La12Zr8Sn3N16 (P3m1) by ML-r²SCAN => elastic tensor component C11 234 GPa
Ga2UHfSr (I-4m2) by ML-r²SCAN => R_min at the reflectivity dip 45 %
IrMgGe (Pnma) by ML-r²SCAN => min. plasma freq. 3.3 eV
AuCsI2Cl2 (P21/c) by ML-r2SCAN+rVV10 => cell volume per atom 35 Å^3/atom
In6Sr (P4/nbm) by ML-r²SCAN => width of the hyperbolic region 0.00 eV
Mn2ZrNdAs3 (Pm) by ML-r²SCAN => incompressibility K 81 GPa
Hf3Ba2Se8 (C2/m), 300 K by ML-r2SCAN+rVV10 => frequency ω at which the normalized cumulative κL reaches 90% 79 cm⁻¹
ZrGaCoP2 (I-4m2) by ML-r²SCAN => magnetic transition temperature from mean-field theory (MFT) 117 K